Estimates for ideal, clean interfaces

At the ML-predicted r2SCAN+rVV10 level, the cubic MgPd(111)/cubic HfW₂(100) interface shows a work of separation W_sep of 4 J m-2.
According to ML-predicted r2SCAN+rVV10, a TiAl(101)/MgF₂(100) stack (remark: this method failed a lab check: a work of adhesion's change between two substrates) has a work of separation W_sep of 0.5 J m-2.
According to ML-predicted r2SCAN+rVV10, Fd-3m LaRu2(110) on Fm-3m TiN(100) has a work of separation W_sep of 2.7 J m-2.
According to ML-predicted r2SCAN+rVV10, Fm-3m Ir2P(110) on P63/mmc SrAgP(10-10) (remark: this method failed a lab check: work of separation) has a work of separation W_sep of 1.8 J m-2.
At the ML-predicted r2SCAN+rVV10 level, the hexagonal NiSb(0001)/cubic Pd(100) interface shows a work of separation W_sep of 3.7 J m-2.
According to ML-predicted r2SCAN+rVV10, the tetragonal Cu₂ZnGeSe₄(001)/orthorhombic LaScO₃(001) interface has a work of separation W_sep of 0.8 J m-2.
According to ML-predicted r2SCAN+rVV10, the tetragonal KN₃(112)/cubic NaCl(100) interface has a work of separation W_sep of 0.3 J m-2.
At the ML-predicted r2SCAN+rVV10 level, the cubic LiH(100)/cubic K₂Te(110) interface shows a work of separation W_sep of 0.3 J m-2.
According to ML-predicted r2SCAN+rVV10, the tetragonal PdHg(101)/hexagonal Co(101̄1) interface has a work of separation W_sep of 2.7 J m-2.
According to ML-predicted r2SCAN+rVV10, the orthorhombic CaTi₂O₄(010)/tetragonal CuBSe₂(110) interface (remark: this method failed a lab check: work of separation) has a work of separation W_sep of 1.1 J m-2.
At the ML-predicted r2SCAN+rVV10 level, the rhombohedral As(0001)/monoclinic Ba₂ZnO₃(001) interface (remark: this method failed a lab check: work of separation) shows a work of separation W_sep of 0.6 J m-2.
According to ML-predicted r2SCAN+rVV10, the cubic TiRe(100)/cubic OsSi(110) interface (remark: this method failed a lab check: work of separation) has a work of separation W_sep of 5.4 J m-2.
At the ML-predicted r2SCAN+rVV10 level, the TiSi₂(010) (Cmcm)/tetragonal W₂B(001) interface shows a work of separation W_sep of 5.8 J m-2.
According to ML-predicted r2SCAN+rVV10, the orthorhombic RuB₂(110)/cubic YZn(100) interface has a work of separation W_sep of 3.5 J m-2.
According to ML-predicted r2SCAN+rVV10, P63/mmc Zr(0001) on Pm-3m ErMg(100) has a work of separation W_sep of 2.6 J m-2.
According to ML-predicted r2SCAN+rVV10, the cubic ZrIr₃(100)/cubic Au(110) interface has a work of separation W_sep of 3.9 J m-2.
At the ML-predicted r2SCAN+rVV10 level, the orthorhombic Cu₃Al(100)/cubic CoGa(111) interface shows a work of separation W_sep of 3.4 J m-2.
According to ML-predicted r2SCAN+rVV10, the orthorhombic AgCuS(010)/cubic CaF₂(110) interface has a work of separation W_sep of 0.3 J m-2.
According to ML-predicted r2SCAN+rVV10, the cubic LaSn₃(100)/tetragonal Sn(101) interface has a work of separation W_sep of 1.4 J m-2.
According to ML-predicted r2SCAN+rVV10, the cubic ScS(100)/cubic YIr₂(110) interface has a work of separation W_sep of 2.9 J m-2.
At the ML-predicted r2SCAN+rVV10 level, the tetragonal Co₂B(110)/orthorhombic TiSi(001) interface shows a work of separation W_sep of 3.8 J m-2.
At the ML-predicted r2SCAN+rVV10 level, the tetragonal YSi₂(001)/orthorhombic PdGe(011) interface shows a work of separation W_sep of 1.8 J m-2.
At the ML-predicted r2SCAN+rVV10 level, the cubic ThSe(100)/cubic PdAs₂(100) interface shows a work of separation W_sep of 2.3 J m-2.
According to ML-predicted r2SCAN+rVV10, the cubic HfRu(111)/cubic ScRh₃(110) interface has a work of separation W_sep of 5.1 J m-2.